Calculated results with some random noise added

* monoclinic O₂Zr (space group No. 14), diffusion of interstitial Sb, charge state +5: approximate DFT-HSE06 (remark: r2SCAN's barrier changed by -0.31 eV from the smaller supercell to the larger, so it may not be converged in the cell's size) migration barrier (along [1 0 1]) 2.61 eV
* ordered Hf₀.₅Zr₀.₅O₂ (space group No. 7), complex formed by Sc replacing Hf and Ta replacing Hf, ordered alloy phase: approximate DFT-HSE06 (remark: some electrons of Sc_Hf–Ta_Hf(-4) may be the host's own) transition level above valence band (-1/-4) 5.16 eV
* bixbyite In2O3 (space group Ia-3), F on O's site next to interstitial F: approximate DFT-HSE06 (remark: F_i can rearrange into a lower defect) binding energy (positive if they attract) (F_O(+1) + F_i(0) → F_O–F_i(+1)) 0.27 eV
* α-Al₂O₃ (space group No. 167), complex formed by C replacing O and C replacing O: approximate DFT-HSE06 (remark: a level of C_O–C_O may be missing) transition level above valence band (-1/-2) 5.42 eV
* GaN, complex formed by As replacing N and Mg replacing Ga: approximate DFT-HSE06 (remark: As_N–Mg_Ga can rearrange into a lower defect) binding energy (positive if they attract) (Fermi level at mid-gap) -0.31 eV
* orthorhombic NiSi (space group No. 62), diffusion of interstitial O: approximate DFT-r2SCAN migration barrier (along [0 1 0]) 0.18 eV
* MgO, complex formed by Ga replacing Mg and Na replacing Mg: approximate DFT-HSE06 binding energy (positive if they attract) (Ga_Mg(-1) + Na_Mg(-1) → Ga_Mg–Na_Mg(-2)) -0.11 eV
* 4H-CSi, complex formed by N replacing C and a C vacancy: approximate DFT-HSE06 binding energy (positive if they attract) (Fermi level at the valence band's top) -0.69 eV
* polar orthorhombic HfO₂ (space group No. 29), complex formed by N replacing O and Ti replacing Hf: approximate DFT-HSE06 (remark: some electrons of N_O–Ti_Hf(-6) may be the host's own; N_O–Ti_Hf(-6) may not be converged) transition level above valence band (-5/-6) 5.6 eV
* Si, complex formed by a substitutional As dopant and a substitutional Sn dopant: approximate DFT-HSE06 binding energy (positive if they attract) (Fermi level at the valence band's top) -0.18 eV
* HfSiO4 (space group I41/amd), Al on Si's site next to Y on Hf's site: approximate DFT-HSE06 (remark: the host may rearrange around Al_Si–Y_Hf(+1)) binding energy (positive if they attract) (Fermi level at the valence band's top) 0.45 eV
* GaInO₄Zn (space group No. 10), complex formed by F replacing O and interstitial F, ordered alloy phase: approximate DFT-HSE06 (remark: F_i can rearrange into a lower defect) binding energy (positive if they attract) (F_O(+1) + F_i(-1) → F_O–F_i(0)) 1.12 eV
* hexagonal BN, complex formed by a B-on-N antisite and Be replacing B: approximate DFT-HSE06 transition level above valence band (-1/-2) 4.78 eV
* AlN, complex formed by Be replacing Al and an Al vacancy: approximate DFT-HSE06 (remark: Be_Al–v_Al can rearrange into a lower defect; v_Al can rearrange into a lower defect) binding energy (positive if they attract) (Be_Al(-1) + v_Al(-1) → Be_Al–v_Al(-2)) -0.4 eV
* AlAs, complex formed by Be replacing Al and Be replacing Al: approximate DFT-HSE06 binding energy (positive if they attract) (Be_Al(-1) + Be_Al(-1) → Be_Al–Be_Al(-2)) -0.26 eV
* wurtzite BeO (space group No. 186), complex formed by F replacing O and Li replacing Be: approximate DFT-HSE06 binding energy (positive if they attract) (F_O(+1) + Li_Be(-1) → F_O–Li_Be(0)) 1.4 eV